Calculated results with some random noise added

Task: estimate the approximate hybrid DFT (HSE06) result for F in an interstitial position adjacent to a substitutional As dopant in Ge.
Answer: binding energy (positive if they attract) (As_Ge(+1) + F_i(-1) → As_Ge–F_i(0)) 0.96 eV

Task: estimate the approximate DFT (r2SCAN) result for vacancy-mediated Cu diffusion on the Ni sublattice in Ni.
Answer: migration barrier (in all three dimensions) 1.17 eV

Task: estimate the approximate hybrid DFT (HSE06) result for a N-on-C substitution adjacent to a C-on-Si antisite defect in β-SiC.
Answer: binding energy (positive if they attract) (C_Si(0) + N_C(+1) + e⁻ → C_Si–N_C(0)) 0.21 eV

Task: estimate the approximate hybrid DFT (HSE06) result for Al on Zr's site next to W on Hf's site in HfZrO4 (space group Pc) (an ordered alloy).
Answer: binding energy (positive if they attract) (Al_Zr(-1) + W_Hf(0) → Al_Zr–W_Hf(-1)) 0.33 eV

Task: estimate the approximate hybrid DFT (HSE06) result for a Zn-on-Al substitution adjacent to a S-on-N substitution in AlN.
Answer: binding energy (positive if they attract) (between neutral defects) 5.38 eV

Task: estimate the approximate hybrid DFT (HSE06) result for a Sc-on-Hf substitution adjacent to a S-on-O substitution in monoclinic HfO2 (space group P2_1/c) (remark: a level of S_O–Sc_Hf may be missing).
Answer: binding energy (positive if they attract) (between neutral defects) 1.63 eV

Task: estimate the approximate hybrid DFT (HSE06) result for Be on Ga's site next to Sn on In's site in CuAu-I ordered InGaAs2 (space group P-4m2) (an ordered alloy) (remark: Be_Ga–Sn_In(0) can rearrange into a lower defect).
Answer: binding energy (positive if they attract) (Fermi level at the conduction band's bottom) 0.3 eV

Q: What does approximate hybrid DFT (HSE06) give for H in an interstitial position adjacent to a Ga-on-Cd substitution in CdTe?
A: The binding energy (positive if they attract) (Ga_Cd(+1) + H_i(-1) → Ga_Cd–H_i(0)) is 1.24 eV.

Task: estimate the approximate hybrid DFT (HSE06) result for a vacancy on the In sublattice adjacent to a Si-on-In substitution in cubic In2O3.
Answer: binding energy (positive if they attract) (Si_In(+1) + v_In(-3) → Si_In–v_In(-2)) 1.59 eV

Q: What does approximate hybrid DFT (HSE06) give for a Zr-on-Y substitution adjacent to a Zr-on-Y substitution in C-type Y2O3?
A: The transition level above valence band (+2/0) is 4.71 eV.

Task: estimate the approximate hybrid DFT (HSE06) result for Li in an interstitial position adjacent to a Ca-on-Ga substitution in monoclinic Ga2O3.
Answer: binding energy (positive if they attract) (Ca_Ga(-1) + Li_i(+1) → Ca_Ga–Li_i(0)) 0.55 eV

Task: estimate the approximate hybrid DFT (HSE06) result for migration of the Cu interstitial in diamond-cubic C (charge state +1) (remark: The lowest form's or the saddle's largest moves, in the smaller cell and then in HSE06, add up to over 0.8 Å, so HSE06's value is less sure).
Answer: migration barrier (in all three dimensions) 0.15 eV

Q: What does approximate hybrid DFT (HSE06) give for Ge on Al's site next to interstitial O in α-Al2O3 (space group R-3c)?
A: The transition level above valence band (+2/+1) is 0.72 eV.

Task: estimate the approximate hybrid DFT (HSE06) result for N on O's site next to interstitial H in MgO (space group Fm-3m).
Answer: transition level above valence band (0/-2) 6.62 eV

Q: What does approximate DFT (r2SCAN) give for migration of the Cr interstitial in wurtzite BeO (charge state +3, unpaired electrons: 3)?
A: The migration barrier (within the (0 0 1) plane) is 1.95 eV.

Task: estimate the approximate hybrid DFT (HSE06) result for a vacancy of Ga next to interstitial F in wurtzite GaN (space group P63mc) (remark: v_Ga–F_i(-4) may not be converged; v_Ga–F_i can rearrange into a lower defect).
Answer: transition level above valence band (-2/-4) 3.68 eV